Estimates, from a fitted model

Columns: ML-estimated highest zone-centre phonon frequency [THz]; ML-estimated Debye θ [K]; ML-estimated thermal conductivity [W/(m K)]; ML-estimated linear coefficient of thermal expansion [×10⁻⁶ K⁻¹]
Na4CdP2 (space group R-3m) = 10 270 2.1 26.0
CoN3 (space group Im-3) = 50 560 22 12.7
Ga1.91Sn0.09O3.021 (space group Ia-3) = 24 550 7.0 7.7
Ge0.8Sn0.2 = 8.4 310 7.9 6.2
NaCo3Cl7 = 10 210 1.5 24.0
Tl2Ge2S7 = 14 180 0.9 15.3
TaGeAs = 8.5 390 10 9.1
Ba2HgWO6 = 25 270 1.6 9.8
ZnAgC2 = 50 290 5.9 11.9
TlCl3 = 9.9 120 0.77 32.5
BiVS4 = 14 210 1.2 13.5
KRbPdN2 (space group P-3m1) = 30 220 2.2 26.7
KMgBr3 = 8.3 190 0.8 32.4
Pr2AgP3 = 9.2 310 2.3 11.3
V5Fe4O13 = 20 510 4.4 10.6
Sr2DyHf2ScO9 = 23 470 2.2 8.1
Ca2As2O7 = 29 460 3.9 7.1
Rb2Zn3S4O12 (space group C2/c) = 33 270 1.4 21.9
C12N = 55 950 67 8.7
CsCd2I4Br = 5.5 100 0.32 29.6
Zn2Y4SbO9Cl3 = 22 370 2.1 10.7
Li2Cd(WO4)2 = 27 330 1.7 13.7
Sn3AsO4F3 = 25 230 1.4 20.4
Li2Mn(CrO4)2 = 27 430 2.7 15.0